Source of all values: a machine-learned model estimating the named method's output, not calculations or measurements. Some random noise has been added.

The predicted interfacial segregation energy (energy at the preferred interface site, taking the semiconductor interior as zero) for the boron interstitial at the boundary between Ge(110) and a film of Hf2Au (remark: an idealized interface), using ML-DFT-r2SCAN, is -3.7 eV.
Turning to a defect pair of N replacing C and a Na interstitial defect in zinc-blende silicon carbide, the ML-DFT-HSE06 E_b (positive means attraction) for neutral defects amounts to 1.0 eV.
[ML-DFT-r2SCAN] The work of separation after relaxation for an interface holding carbon at an areal density of 3.2 nm^-2 between Ag(001) and TaN(10-10) (tungsten carbide type) (remark: not checked against measurements) is 1.1 J/m².
The table lists the ML-DFT-HSE06 binding energy (positive if they attract) (between neutral defects) for a N–In defect pair (N_i–In_Al) in alpha-aluminum oxide (R-3c, rhombohedral) as 0.63 eV.
The ML-DFT-r2SCAN prediction for the work of adhesion (energy per area to part the interface into relaxed surfaces, leaving the impurity where the energy is lower) of Tl(0001) on lithium niobate-type LiTaO3(10-10) with chlorine impurities at 1.2e15 cm⁻² where the two meet (remark: not checked against measurements) is 0.3 J/m².
Within the ML-DFT-r2SCAN approximation, the relaxed work of separation (cost per unit area of detaching the film, with the impurity on the more favourable face) for the W(110)/molybdenum disilicide-type WSi2(101) stack with a sheet density of 4.9e14 chlorine atoms per cm² between the layers (remark: not checked against measurements) takes the value about 0.9 J/m².
The binding energy (positive if they attract) (between neutral defects) for a defect pair of Ru in an interstitial position and B in an interstitial position in diamond-cubic germanium (Fd-3m), according to ML-DFT-HSE06, is about 2.07 eV.
Next is bismuth on the Ge sublattice sitting between the LaZn5 film and the Ge(001) surface (remark: an idealized interface), where ML-DFT-r2SCAN puts the segregation energy per atom (most stable interface position minus a position inside the semiconductor) at -1.3 eV.
Density functional theory with ML-DFT-HSE06 puts the binding energy E_b for neutral defects (energy released on pairing) for a Pt–Ni defect pair (Ptᵢ–Niᵢ) in 3C-CSi at 1.9 eV.
Result for Te on O's site next to interstitial Fe in α-Al2O3 (R-3c), ML-DFT-HSE06 level, binding energy (positive if they attract) (between neutral defects): -0.2 eV.
For the solute segregation energy (energy with the dopant at its preferred interface site less that with it in the semiconductor) for the germanium-on-Si substitution at an interface site in the a-Hf0.6Mg0.4O1.6/Si(001) stack (remark: an idealized interface; a learned potential made the glass), the ML-DFT-r2SCAN value is 0.08 eV.
The ML-r²SCAN+rVV10 result for the relaxed separation work (lower of the values for leaving the impurity on the film or on the substrate) of an interface holding 7.8e14 atoms/cm² of nitrogen between Mo(110) and TaN-terminated ε-Fe2N-type Ta2N(11-21) (remark: this method has passed no lab check, and failed one on pairs that react) is 3.94 J/m².
The binding energy (positive if they attract) (between neutral defects) for interstitial N next to interstitial Zn in diamond-cubic Ge (Fd-3m), according to ML-DFT-HSE06, is 2.34 eV.
When the chromium-tin pair (Cr_i–Sn_Ga) in monoclinic Ga2O3 is treated with ML-DFT-HSE06, the binding energy (positive if they attract) (between neutral defects) is -0.3 eV.
For a nearest-neighbor Pt_Si–Sc_Ge pair in zinc-blende Si0.5Ge0.5 (an ordered alloy), the complex binding energy for neutral defects (> 0 is attractive) expected from ML-DFT-HSE06 is 1.47 eV.
The binding energy (positive if they attract) (between neutral defects) that ML-DFT-HSE06 assigns to hafnium substituting for germanium next to niobium substituting for germanium in zinc-blende SiGe (F-43m, ordered alloy) is about 0.8 eV.
According to ML-DFT-HSE06, the pair binding energy (energy cost of separating the pair) for neutral pair from neutral constituents for a complex of an interstitial Al atom and an interstitial vanadium atom in diamond-cubic Ge equals 1.6 eV.
